formula & symmetry & method & estimated electronic band gap [eV] \\
\hline
ScNbO4 & No. 12 & ML-hybrid DFT (HSE06) & 5.0 \\
ordered Pd2OBr0.25Cl1.75 & No. 25 & ML-GW (G₀W₀@r2SCAN) & 1.6 \\
C4H6ClCuP10 & No. 13 & ML-hybrid DFT (HSE06) & 2.7 \\
Tl2FeCdF6 & No. 139 & ML-hybrid DFT (HSE06) & 2.5 \\